# Neural-network predictions for known or invented materials (not first-principles results)

ZnCa₂O₃ [Cmc2₁, No. 36], Al replacing Zn, under the most favorable growth conditions for the defect by ML-r²SCAN with HSE06 band edges (remark: further charges may be stable) => defect formation energy with EF halfway between the VBM and CBM -0.80 eV
red lead (Pb₃O₄), Br at an interstitial site by an ML model of the study of a defect (r²SCAN, against HSE06's band edges) (remark: further charges may be stable) => energy of formation of the defect with the Fermi energy at the gap centre, in the growth limit that favours it 2.40 eV
AgInSe2 [Pna21], Ce on In's site by an ML model of the study of a defect (r²SCAN, against HSE06's band edges) (remark: further charges may be stable) => energy of formation of the defect with the Fermi energy at the gap centre, in the growth limit that favours it 1.34 eV
MgSrSbF [P4/nmm, No. 129], Zr replacing Sr, under the most favorable growth conditions for the defect by ML-r²SCAN with HSE06 band edges (remark: further charges may be stable) => defect formation energy with EF halfway between the VBM and CBM 1.54 eV